K4Na2Pd(HFO6)2·8H2O [P-1] / ML-r²SCAN / average electron effective mass 17.2 m₀